Estimates from a network trained on simulations for known or invented materials

Co4Zn11LaGe4 (I-43m, cubic)
functional: ML-r²SCAN
ω_p: 2.2 eV

1L-MoTe2 on a Tl(10-10) electrode
functional: ML-r2SCAN+rVV10
energy per unit area to separate the interface into unrelaxed slabs: 0.4 J/m^2

P63/mmc Lu(0001) on a C2/c Nb2O5(100) substrate
functional: ML-r2SCAN+rVV10 with HSE06 band edges
remark: this method failed a lab check
Φ_Bn: 0.3 eV

La4SeS2 (R-3m)
functional: ML-r²SCAN
remark: without LO-TO splitting
highest optical phonon frequency at Γ: 233 cm^-1

Be2Al (Fd-3m, cubic)
functional: ML-PBEsol
resistivity ρ at 300 K: 4.5 micro-ohm cm

Al2La4C3S3 (C2/c, monoclinic)
functional: ML-r²SCAN
ΔH_f: -1.3 eV atom⁻¹

ThNa2Fr2O4 (C2/m, monoclinic)
functional: ML-r²SCAN
electron band mass: 0.4 m₀

1L-MoS2/a-Sc0.9Si0.1O1.55 interface
functional: ML-r2SCAN with hybrid band edges
remark: a learned potential made the glass; this method failed a lab check
conduction-band offset ΔE_c (insulator minus the semiconductor): 2.8 eV

In3RhY4 (001) (P4/mmm, tetragonal)
functional: ML-r²SCAN
surface energy γ: 1.2 J/m^2

BL SnCPH3O3
functional: ML-r2SCAN+rVV10
remark: this method failed a lab check
work of separation: 0.21 J/m^2

Ti4B2Pt2WAu2N3 (Cmm2, orthorhombic), neutral nitrogen vacancy (V(N)), nitrogen chemical potential at its upper limit
functional: ML-r²SCAN
E_f: 3.4 eV

In6Mg6Ba (Immm, orthorhombic)
functional: ML-r²SCAN
B_0: 43 GPa

P-doped Cu at 550 K
functional: ML-r²SCAN
free energy of grain boundary segregation: -0.9 eV

monolayer WS2 on graphite
functional: ML-r2SCAN+rVV10
energy per unit area to separate the interface into unrelaxed slabs: 0.3 J/m^2

Ta4SnBa6O18 (R-3m, rhombohedral)
functional: ML-r²SCAN
ε_s: 30

amorphous SiBInLaOxNy (Si:B:In:La = 79:9:9:3, O:N = 62:38)
functional: ML-r2SCAN+rVV10
remark: a learned potential made the glass
material density: 3.1 g/cm³